Values estimated by a neural network for real and hypothetical materials

Crystal, Space group, System, Theory, Remark, Result
TiAl2 on c-BN(110), -, -, ML-r²SCAN with HSE06 band edges, this method failed a lab check, n-type Schottky barrier height 3.02 eV
In0.25Ga0.75As0.3125Sb0.6875/InP on InAs(001), -, -, ML-HSE06 with spin–orbit coupling, this method failed a lab check, conduction band offset of InP with respect to In0.25Ga0.75As0.3125Sb0.6875 -0.04 eV
LaRh2Al10(1 3 1), #63, -, ML-RPBE, -, Ead of H using RPBE -0.34 eV
Pd3Rh2Au3, #1, -, ML-r²SCAN+rVV10, -, bulk elastic modulus 196 GPa
NdOBr(001) on a LaCu2(10-11) substrate, -, -, ML-r²SCAN+rVV10, this method failed a lab check, work of interfacial separation 0.55 J/m²
Zn2InO4, P-1, "In on Zn's site, in the growth that favours it most", ML-r²SCAN with HSE06 band edges, further charges may be stable, ΔHf (EF = E_VBM + Eg/2) -0.71 eV
Mg2Ge2As3P, P21/m, "P and As on each other's sites, charge: 0", ML-r²SCAN, -, energy required to interchange two atoms on nearby lattice sites 0.00 eV
Tm(0001)/LiBr(100), -, -, ML-r²SCAN+rVV10 with HSE06 band edges, this method failed a lab check; 4f levels left out, n-type Schottky barrier height 1.54 eV
Li3TaO4, #217, -, ML-r²SCAN, -, electronic contribution to the dielectric constant from r2SCAN 3.56
Hf, #194, isolated Au solute atom, ML-r²SCAN, -, enthalpy of solution from the pure element -0.46 eV
SrZn2As2, #164, -, ML-r²SCAN, -, estimated bandgap 0.80 eV
crystalline W3Al/a-ZrO2 gate stack, -, -, ML-r²SCAN, a learned potential made the glass; this method failed a lab check, metal gate effective work function 3.93 eV
SrCo3P2, C2/m, -, ML-r²SCAN, -, estimated bandgap 0.00 eV
NbRh3(110) on a Co2FeAl(110) substrate, -, -, ML-r²SCAN+rVV10, this method failed a lab check, work of interfacial separation 4.61 J/m²
Y10Hf2Mg5Ta3Ti2N4, P-3m1, -, ML-r²SCAN, -, estimated bandgap 0.00 eV
GaSnGe4, #6, -, ML-r²SCAN, -, average linear thermal expansion coefficient at 300 K 7.5 10⁻⁶/K
"a-SiLaYON (27.2 at.% Si, 7.5 at.% La, 4.7 at.% Y, 36.4 at.% O and 24.2 at.% N)", -, -, ML-r²SCAN, a learned potential made the glass, formation energy -2.39 eV atom⁻¹
BaSnS3, #14, "Sn-site vacancy (V(Sn)), Δμ at the growth limit of lowest defect ΔHf", ML-r²SCAN+rVV10 with HSE06 band edges, further charges may be stable, ΔHf (EF = E_VBM + Eg/2) 1.36 eV
C7H4Ag3O5P, #14, -, ML-r²SCAN+rVV10, -, formation energy per atom -0.53 eV atom⁻¹
Ga2SiO4H2, #14, -, ML-r²SCAN, without LO-TO splitting, highest phonon wavenumber at q = 0 (without LO–TO splitting) 3121 cm⁻¹
NiO2, P-3m1, As on O's site, ML-HSE, further charges may be stable, ε(0/+1) − Ev 1.39 eV
CaHfSe3, P63/mmc, -, ML-r²SCAN+rVV10, -, G 17.2 GPa
Rb4Bi4O11F, #139, -, ML-r²SCAN+rVV10, -, bulk elastic modulus 109 GPa
ordered Ba0.125Ca0.875CuF4, #119, -, ML-r²SCAN, -, clamped-ion dielectric permittivity ε(∞) 2.48
Zr2Sc4S3, #88, -, ML-r²SCAN, without LO-TO splitting, highest phonon wavenumber at q = 0 (without LO–TO splitting) 342 cm⁻¹
2L-CuF(SeH), -, -, ML-r²SCAN+rVV10, this method failed a lab check, interlayer separation energy 0.472 J/m²
TbTaO4(0 1 0), #15, -, an ML model of the study of adsorption in HSE06+D4 (starting from r²SCAN's structures), -, ΔE_ads(OH) at the HSE06-D4 level 2.16 eV
crystalline Nb3Al/a-SiO2 gate stack, -, -, ML-r²SCAN, a learned potential made the glass; this method failed a lab check, metal gate effective work function 3.97 eV
face-centered tetragonal In, -, isolated Hf solute atom, ML-r²SCAN, -, enthalpy of solution from the pure element 0.12 eV
amorphous Zr59Ga30Te11 oxide, -, -, ML-r²SCAN, a learned potential made the glass, static dielectric constant ε0 19.0
ordered NaTa0.5Nb0.5O3, #146, O-site vacancy (V(O)), ML-r²SCAN with HSE06 band edges, further charges may be stable, ε(0/+1) − Ev 4.34 eV
ordered SiTe0.5Se1.5, #102, -, ML-r²SCAN+rVV10, -, hole effective mass 0.97 m₀